Rough figures, taken from calculations and perturbed at random

α-quartz SiO2, gallium atom occupying a silicon site beside carbon replacing a silicon atom by approximate HSE06 -> thermodynamic charge transition level (0/-1) from the valence band 2.03 eV